Machine-learning estimates, not calculations

tetragonal FeNi(001) with a cubic Co2FeAl(100) overlayer by ML-predicted r2SCAN+rVV10 → ideal work of separation 4.91 J/m2
orthorhombic CdP2(010) with a tetragonal Mn2Au(001) overlayer by ML-predicted r2SCAN+rVV10 (remark: this method failed a lab check: work of separation) → ideal work of separation 1.97 J/m2
hexagonal SrP(10-10) with a rhombohedral Ba3Nb2O8(01-12) overlayer by ML-predicted r2SCAN+rVV10 → ideal work of separation 1.04 J/m2
P-4m2 InGaAs2(112) [zincblende (110)] on P63/mmc InGaO3(0001) by ML-predicted r2SCAN+rVV10 → ideal work of separation 1.4 J/m2
cubic ZrIr3(100) with a hexagonal Hf5Si3(10-10) overlayer by ML-predicted r2SCAN+rVV10 → ideal work of separation 5.58 J/m2
I-4 ZnIn2Se4(001) on Pm-3m SrTiO3(100) by ML-predicted r2SCAN+rVV10 → ideal work of separation 1.02 J/m2
tetragonal Cu2HgGeS4(110) with a cubic ZrW2(110) overlayer by ML-predicted r2SCAN+rVV10 (remark: this method failed a lab check: work of separation) → ideal work of separation 3.54 J/m2
orthorhombic CaPtO3(011) with a cubic ThGe(100) overlayer by ML-predicted r2SCAN+rVV10 (remark: this method failed a lab check: work of separation) → ideal work of separation 2.81 J/m2